ML-r2SCAN+U gives K2MnH4F2 (C2/m) an energy separation to the next valence band of the same spin of 0.344 eV.